These calculated values have been blurred a little, so none is exact

monoclinic ZrO2 in P2_1/c, #14, Pt_i diffusion, doubly positive; approximate r²SCAN; Em along [1 0 1]: 3.42 eV
4H-SiC in P6_3mc, #186, B–B defect pair (B_Si–B_Si); approximate HSE06; binding energy of the complex for Fermi level in the middle of the gap (> 0 is attractive): -0.34 eV
α-quartz SiO2, C–K defect pair (C_Si–K_i); approximate HSE06; binding energy of the complex for C_Si× + K_i× ⇌ (C_Si–K_i)× (> 0 is attractive): 2.64 eV
ZB GaAs, As–Sn defect pair (As_Ga–Sn_Ga); approximate HSE06; binding energy of the complex for neutral pair from neutral constituents (> 0 is attractive): -0.08 eV
corundum (Al2O3), C–Ti defect pair (C_O–Ti_Al); approximate HSE06 (remark: C_O–Ti_Al(+4) may not be converged); binding energy of the complex for C_O••• + Ti_Al• ⇌ (C_O–Ti_Al)•••• (> 0 is attractive): -0.77 eV
bixbyite Sc2O3 in Ia-3, #206, Sb_i diffusion, net charge +5; approximate HSE06 (remark: r2SCAN's barrier changed by +0.54 eV from the smaller supercell to the larger, so it may not be converged in the cell's size); 3D migration energy barrier Em: 3.23 eV
cubic ZnTe, Cl–vacancy defect pair (Cl_Te–V_Te); approximate HSE06 (remark: the host may rearrange around Cl_Te–v_Te(-1); the host may rearrange around Cl_Te(-1); v_Te can rearrange into a lower defect); binding energy of the complex for Cl_Te′ + V_Te× ⇌ (Cl_Te–V_Te)′ (> 0 is attractive): 1.29 eV
wurtzite AlN in P63mc, Ge on Al's site next to Si on Al's site; approximate HSE06; binding energy of the complex for Fermi level at the valence band maximum (> 0 is attractive): -0.8 eV
wurtzite GaN in P63mc, C on N's site next to Li on Ga's site; approximate HSE06 (remark: C_N–Li_Ga(+3) can rearrange into a lower defect; C_N–Li_Ga can rearrange into a lower defect); (3+/+) thermodynamic transition level above the valence band edge: 1.99 eV
cuprite Cu2O in Pn-3m, #224, Ar_i diffusion, net charge 0; approximate r²SCAN; 3D migration energy barrier Em: 0.25 eV
h-BN in P6_3/mmc, #194, B–vacancy defect pair (B_N–V_N); approximate HSE06 (remark: B_N–v_N(-2) has rearranged away from the named sites; B_N–v_N(-3) has rearranged away from the named sites; B_N–v_N(-3) may not be converged; at or just beyond a band edge in HSE06); (2−/3−) thermodynamic transition level below the conduction band edge: -0.33 eV
wurtzite ZnO in P63mc, S on O's site next to a vacancy of Zn; approximate HSE06 (remark: S_O–v_Zn can rearrange into a lower defect); (0/2−) thermodynamic transition level above the valence band edge: 1.61 eV